Q: What does ML-r2SCAN+rVV10 and r2SCAN give for Sc(NH$_{3}$)I$_{3}$ (space group P$\bar{1}$)?
A: The Fröhlich α (electrons) is 4.1.

Task: estimate the ML-r2SCAN+rVV10 and r2SCAN result for WSeBr$_{4}$ (space group C2).
Answer: Fröhlich α (electrons) 1.04

Q: What does ML-DFT-r2SCAN give for YCu$_{2}$AuO$_{4}$ (space group P$\bar{3}$m1)?
A: The Fröhlich α (electrons) is 1.25.

Q: What does ML-DFT-r2SCAN give for ZnSiSbP (space group I212121)?
A: The Fröhlich α (electrons) is 0.109.

Task: estimate the ML-r2SCAN+rVV10 and r2SCAN result for Al$_{3}$CdSbP$_{2}$Se$_{3}$ (space group P1).
Answer: Fröhlich α (electrons) 0.54

Task: estimate the ML-r2SCAN+rVV10 and r2SCAN result for Ca$_{3}$BPS$_{7}$ (space group Pnma).
Answer: Fröhlich α (electrons) 2.66

Q: What does ML-r2SCAN+rVV10 and r2SCAN give for Sr3Y4Sc2Se8S4 (space group R-3m)?
A: The Fröhlich α (electrons) is 1.85.

Task: estimate the ML-DFT-r2SCAN result for NaH$_{3}$F$_{4}$ (space group R$\bar{3}$c).
Answer: Fröhlich α (electrons) 4.4